Predictions of a model fitted to DFT for materials that may not exist (not first-principles results).

crystal; space group; method; unscreened free-carrier plasma energy ħω_p [eV]
V2CrB6; Pbam; ML-DFT-r2SCAN; 3.32
HoRuSi2; #62; ML-DFT-r2SCAN; 2.84
Y3AuZn3; #44; ML-DFT-r2SCAN; 3.58
La2Zn2Si3; #63; ML-DFT-r2SCAN; 2.61
HfCoNiAl; #47; ML-DFT-r2SCAN; 3.42
Ba2Ni4Ga3Ca; #115; ML-DFT-r2SCAN; 3.40
SrCaAl2; Cmcm; ML-DFT-r2SCAN; 2.08
Ta3NbGe2C2; P3m1; ML-DFT-r2SCAN; 4.70
Mg2RuGa8; #123; ML-DFT-r2SCAN; 5.71
LaNiAg2; #63; ML-DFT-r2SCAN; 3.57
CsSc22C17; #2; ML-DFT-r2SCAN; 1.25
CaU3Zn4Pt8; #167; ML-DFT-r2SCAN; 2.34
AuCeSe; #31; ML-r2SCAN+rVV10; 1.52
Ag8Sn; #139; ML-DFT-r2SCAN; 6.89
Ba4RhZn2; #12; ML-DFT-r2SCAN; 2.17
MnAuGa; P-6m2; ML-DFT-r2SCAN; 4.97